Learned estimates of DFT results for real and hypothetical materials (not first-principles results)

[ML-r2SCAN+rVV10 with HSE06 band edges] ZrSe3 (No. 11), point defect Br_Se (remark: further charges may be stable): transition level ε(0/+) measured from the VBM = 1.00 eV
[ML-r2SCAN+rVV10 with HSE06 band edges] CsRb2VTe4 (No. 62), point defect Rb_V (remark: further charges may be stable): transition level ε(0/+) measured from the VBM = 0.42 eV
[ML-r2SCAN with HSE06 band edges] LiBO2 (No. 33), point defect B_i (remark: further charges may be stable): transition level ε(0/+) measured from the VBM = 5.04 eV
[ML-HSE06] Y3BiO3 (No. 12), point defect O_Bi (remark: further charges may be stable): transition level ε(0/+) measured from the VBM = 0.19 eV